A fitted model's guesses for real and hypothetical materials:

formula & symmetry & system & method & remark & formation energy with Fermi level in mid gap [eV] \\
\hline
K$_2$Hf$_3$O$_6$(O$_2$) & P2$_1$/m & terbium-for-hafnium substitution, in the growth limit that most favours this defect & ML-r²SCAN with HSE06 band edges & further charges may be stable & 0.06 \\